Estimates, from a fitted model

Columns: ML-estimated volume per atom V₀ [Å³/atom]; ML-estimated Debye temperature [kelvins]; ML-estimated thermal conductivity [W/(m K)]; ML-estimated energy of formation [eV/atom]
CoNa2S6Sn2, 24.0, 216, 1.11, -0.77
NiTe0.95Se0.05, 18.38, 258, 14.0, -0.27
TiHf2N3, 11.01, 508, 42.7, -1.90
Cs8SnC5SNCl3 (P-1), 32.6, 125, 0.51, -0.90
K0.95Rb0.05BiS2 (R-3m), 27.4, 226, 0.90, -0.82
CuTiF5.82Cl0.18, 13.18, 319, 1.92, -2.88
As2WS7 (Pa-3), 24.2, 190, 2.06, -0.27
GaCoAl3S7, 19.50, 373, 2.18, -1.13